Properties predicted by machine learning for real and hypothetical materials (not simulated directly)

Formula	Space group	Case	Theory	Ionization potential [eV]
Ra5CaO6	C2/m	(131) surface	ML-DFT (r2SCAN)	3.0
(001)-oriented NaLi5MgTe4 surface	No. 63	-	ML-DFT (r2SCAN)	4.8
(001)-oriented SrTi8Sn15O32 surface	No. 8	-	ML-DFT (r2SCAN)	4.8
(110)-oriented CeCoTeO6 surface	No. 102	-	ML-r2SCAN+U	6.3
(100)-oriented Ba4TiAlInSb6 surface	No. 2	-	ML-r2SCAN+rVV10	3.8
MgTaO4	P-1	(2-21) surface	ML-DFT (r2SCAN)	6.8
(20-1)-oriented tin monophosphide surface	No. 12	-	ML-r2SCAN+rVV10	5.0
(110)-oriented CaCoSiO4 surface	No. 91	-	ML-DFT (r2SCAN)	4.1
(11-20)-oriented GaCr3HfSe8 surface	No. 160	-	ML-DFT (r2SCAN)	5.5
(001)-oriented CaLi2ZrO4 surface	No. 13	-	ML-DFT (r2SCAN)	5.0
(151)-oriented Rb5Cd4ReO10 surface	No. 12	-	ML-r2SCAN+rVV10	3.6
(111)-oriented Mg4SiTe6 surface	No. 9	-	ML-DFT (r2SCAN)	5.3